| Formula | Theory | Remark | Schottky barrier Φn [eV] |
|---|---|---|---|
| Re(0001)/ML Sb₂Te₃ | ML-r2SCAN+rVV10 with HSE06 band edges | this method failed a lab check | -0.36 |
| Pd(100)/ML α-In₂Se₃ (tetrahedral In down) | ML-r2SCAN+rVV10 with HSE06 band edges | this method failed a lab check | 0.42 |
| monolayer Bi2Se3 on TaC(100) | ML-r2SCAN+rVV10 with HSE06 band edges | this method failed a lab check | -0.89 |
| NiTe₂/ML SnSe₂ | ML-r2SCAN+rVV10 with HSE06 band edges | this method failed a lab check | 0.16 |
| monolayer PbI2 on Pt(110) | ML-r2SCAN+rVV10 with HSE06 band edges | this method failed a lab check | 0.70 |
| Ru(0001)/ML MoSi₂N₄ | ML-r2SCAN+rVV10 with HSE06 band edges | this method failed a lab check | 0.35 |
| monolayer WSSe (S side down) on NiTe2 | ML-r2SCAN+rVV10 with HSE06 band edges | this method failed a lab check | 0.64 |
| Ta(110)/ML WSi₂N₄ | ML-r2SCAN+rVV10 with HSE06 band edges | this method failed a lab check | 1.29 |